# Neural-network predictions for possibly hypothetical materials

ML-r²SCAN predicts that As as a dilute alloying solute in tetragonal In [I4<sub>1</sub>/amd, #141] has a ΔH<sub>sol</sub> (elemental solute reference) of 0.4 eV.
ML-r²SCAN+rVV10 predicts that Nb as a dilute alloying solute in rhombohedral Sb [R-3m, #166] has a ΔH<sub>sol</sub> (elemental solute reference) of 1.6 eV.
ML-r²SCAN predicts that Be as a dilute alloying solute in cubic Sn [Fd-3m, #227] has a ΔH<sub>sol</sub> (elemental solute reference) of 1.4 eV.
ML-r²SCAN gives Fe as a dilute alloying solute in α-W a ΔH<sub>sol</sub> (elemental solute reference) of 1.0 eV.
ML-r²SCAN gives Co as a dilute alloying solute in hexagonal Pd [P6/mmm, #191] a ΔH<sub>sol</sub> (elemental solute reference) of -0.2 eV.
ML-r²SCAN gives a dilute Ti solute in Cr [Im-3m] a ΔH<sub>sol</sub> (elemental solute reference) of 0.4 eV.
ML-r²SCAN predicts that Te as a dilute alloying solute in fcc Rh has a ΔH<sub>sol</sub> (elemental solute reference) of 0.4 eV.
ML-r²SCAN+rVV10 predicts that Co as a dilute alloying solute in rhombohedral Sr [R-3m, #166] has a ΔH<sub>sol</sub> (elemental solute reference) of 1.5 eV.